Estimates from a network trained on simulations for real and hypothetical materials

Within ML-r2SCAN+rVV10, R3̄m RbNdO₂(101̄4) on Fm3̄m CaF₂(110) (remark: this method failed a lab check) is found to have a work of separation of 0.92 J/m².
I4/mmm La₂O₂Te(102) on I4/mmm Bi₂O₂Se(101) was studied in ML-r2SCAN+rVV10 (remark: this method failed a lab check), where its work of separation equals 0.85 J/m².
Fm-3m ZrN(100) on I41/amd YSi2(001) was studied in ML-r2SCAN+rVV10 (remark: this method failed a lab check), where its work of separation equals 1.73 J/m².
I4/mmm MoSi2(001) on I4/mmm NbGa3(001) was studied in ML-r2SCAN+rVV10 (remark: this method failed a lab check), where its work of separation equals 3.20 J/m².